Output of a DFT surrogate for known or invented materials:

ML-DFT (r2SCAN) gives the point defect V_Ca[0] in SrCa2Cu2Co7 (I4mm) (Ca-rich conditions) a formation enthalpy of 2.2 eV.
ML-r²SCAN+rVV10 predicts that glassy B-H-Fe (19 at.% H and 5 at.% Fe, balance B, 1.470 g/cc) (remark: a learned potential made the glass) has a formation energy per atom of 0.2 eV/atom.
ML-DFT (r2SCAN) gives Al4Cu3Ag16Au (P-62m) a plasma frequency ωp of 6.1 eV.
ML-r²SCAN, quasi-harmonic to first order predicts that MgPt3O6 (Immm) has a r²SCAN orientation-averaged coefficient of linear thermal expansion at room temperature of 6 ppm/K.
an ML model of the study of adsorption in HSE06 (starting from r²SCAN's structures) gives the (110) surface of Hf3P (I-4) a CH3 adsorption energy (HSE06) of -0.4 eV.
ML-r²SCAN with hybrid band edges predicts that a-B0.8Ti0.2O1.37N0.15 on top of 4H-SiC (remark: a learned potential made the glass; this method failed a lab check) has an electron barrier height of 1.3 eV.
an ML model of the study of adsorption in HSE06+D4 (starting from r²SCAN+rVV10's structures) predicts that a (001)-oriented Na5P2I surface (I4/mcm) has a HSE06-D4 adsorption energy of CO of -0.5 eV.
ML-DFT (r2SCAN) gives Ca7PrBe8As8P8 (C2) a modulus of rigidity of 42 GPa.
ML-r²SCAN+rVV10 gives Zr2Sb5 (Pmna) a predicted electronic band gap of 0.0 eV.
ML-r²SCAN+rVV10 gives As3P3Pb4Cl2O12 (P-1) a bulk elastic modulus of 36 GPa.
ML-hybrid DFT (HSE06) predicts that Sm at the Pd position in Pd2GaPC4 (I-4, tetragonal) (remark: further charges may be stable; 4f levels left out) has a (0/-1) level relative to the valence band maximum of 1.1 eV.
ML-DD-RSH-CAM gives Li on Mg's site in Mg2Sn2As3P (C2) (remark: further charges may be stable) a (0/-1) level relative to the valence band maximum of 0.0 eV.
ML-DFT (r2SCAN) gives a stack with a mixed oxide of strontium (75%) and uranium (25%) between amorphous SiO2 and amorphous HfO2 (remark: a learned potential made the glass; this method failed a lab check; the HfO2 is largely crystalline) a threshold voltage shift ΔVth of -0.75 V.
ML-r²SCAN+rVV10 with HSE06 band edges predicts that rhodium(111) in contact with indium oxide (0001) (corundum structure) has a Schottky barrier Φn of 0.2 eV.
ML-r²SCAN+rVV10 predicts that Sc14Al9Ga7Te42S3 (P-1) (at a temperature of 300 K) has a phonon thermal conductivity of the isotopically pure crystal of 1.5 W/m·K.
ML-DFT (r2SCAN) predicts that Zr6InAl (P4/mmm) has a plasma frequency ωp of 3.3 eV.
ML-r²SCAN+rVV10 with HSE06 band edges gives the Ca3GeO(110) [Imma]/thorium oxysulfide (001) [P4/nmm] interface a valence band step from ThOS to Ca3GeO of 2.4 eV.
ML-hybrid DFT (HSE06) gives tristrontium aluminate (P2_1/c) a predicted electronic band gap of 5.1 eV.
ML-r²SCAN+U, with HSE06's ε∞ predicts that Na2CuAuO4 (P3_121) has a static k value of 8.
ML-DFT (r2SCAN) gives Hf2Pd7Pt6 (P63/mcm) a predicted electronic band gap of 0.0 eV.
ML-DFT (r2SCAN) predicts that LuHf2O5Cl (P2_1/c) has an electronic dielectric permittivity εel (r2SCAN meta-GGA) of 4.0.
an ML model of the study of adsorption in HSE06 (starting from r²SCAN's structures) predicts that the (0001) surface of La3Pt8Zn (R3m) has a H adsorption energy (HSE06) of -0.8 eV.
ML-r²SCAN+rVV10 with HSE06 band edges gives the iron trigallide (101) [P4_2/mnm]/magnesium antimonate (100) [P4_2/mnm] interface a valence band step from MgSb2O6 to FeGa3 of 2.9 eV.
ML-r²SCAN+rVV10 gives bilayer VRbP2S6 (remark: this method failed a lab check) an interlayer separation energy of 0.22 J/m^2.
ML-DFT (r2SCAN) predicts that the (310) surface of Sr3Hg (Pm-3n) has a γ_surf of 0.4 J/m^2.
ML-hybrid DFT (HSE06) predicts that amorphous Sc40Si35Al25 oxide (remark: a learned potential made the glass) has a predicted band gap including tail states of 5.5 eV.
ML-r²SCAN+rVV10 gives a (110)-oriented aluminate sodalite Sr4Al6O12Se surface an ionization energy of 4.0 eV.
ML-r²SCAN+rVV10 predicts that amorphous Al61Zr39 oxynitride with 76% N (remark: a learned potential made the glass) has a mass density of 4.3 g/cc.
ML-DFT (r2SCAN) predicts that Zr6Pd5Zn (P-1) has a predicted electronic band gap of 0.0 eV.
ML-r²SCAN+rVV10 predicts that YIn2AlS6 (C2/c) has an average electron effective mass of 0.6 m₀.
ML-r²SCAN+rVV10 gives P63/mmc V2AlC(0001) on Pmmn Ag3Sn(100), fit 2 (remark: this method failed a lab check) a work of interfacial separation of 3.5 J/m^2.
ML-DFT (r2SCAN) predicts that a (0001)-oriented SrTi2Ge2O7 surface (R-3) has an ionization energy of 5.0 eV.